Estimates for ideal, clean interfaces

## Sb2Te2Se(0001) covered by KLaO2(0001)
estimated r2SCAN+rVV10 results
work of separation: 0.3 J/m2